Estimates, from a fitted model

For each compound: ML-estimated formation enthalpy [eV atom⁻¹]; ML-estimated room-temperature thermal conductivity [W/(m K)]; ML-estimated θ_D [K]; ML-estimated compression modulus [GPa]; ML-estimated isotropic shear modulus [GPa]
SbV | -0.22 8.8 303 84 54
AsPb | -0.11 21.7 166 59 28.0
Sn0.61Ca0.39Se | -1.09 0.98 233 49.1 25.7
Ta4Cl5 (I4/m) | -1.09 1.49 182 41.0 19.8
SBi | -0.30 0.94 165 40.1 18.1
Hf4N3 | -1.70 17.2 411 237 136
orthorhombic Mo1.73Pt0.27 (Pmma) | -0.06 17.3 397 280 110
BSeCl | -0.56 4.05 161 10.6 6.1